Approximate values: calculated results with some random noise added.

The table lists the approximate r2SCAN+rVV10 work of separation W$_{sep}$ for a film of Pd(100) (Fm$\bar{3}$m) on ScNiBi(100) (F$\bar{4}$3m) (remark: this method failed a lab check: work of separation) as about 2.96 J/m^2.
Applied to migration of the N$_\text{Si}$–V$_\text{Si}$ pair in 4H-carborundum (charge state -2, unpaired electrons: 1), approximate DFT-r2SCAN gives the 2D migration barrier in the (0 0 1) plane as about 6.47 eV.
Using approximate DFT-HSE06, we find that the transition level ε(+/0) measured down from the CBM for Hf on Y's site in cubic Y2O3 (Ia-3) is about 0.75 eV.
Approximate DFT-HSE06 puts the energy on the substitutional site in the first atomic layer of Ge relative to the main interface site for Cu as an interstitial at the interface of GaAs on Ge(001) (1.55×10¹⁴ per cm²) (remark: another sort of site lies lower) at -0.30 eV.
Using approximate DFT-HSE06, we find that the metastable transition level ε(0/-) measured down from the CBM for a complex of Cd substituting for Ga and a Ga vacancy (Cd$_\text{Ga}$–V$_\text{Ga}$) in 3C-gallium(III) phosphide (remark: Cd_Ga–v_Ga(0) can rearrange into a lower defect; the host may rearrange around Cd_Ga–v_Ga(0); Cd_Ga–v_Ga can rearrange into a lower defect) is about 0.1 eV.
